{"compound": "Sr₂Au₂O₅", "space_group": "No. 46", "system": "(110) facet, from the bulk band edges", "method": "ML-r²SCAN+U", "valence band maximum below the vacuum level [eV]": 4.45}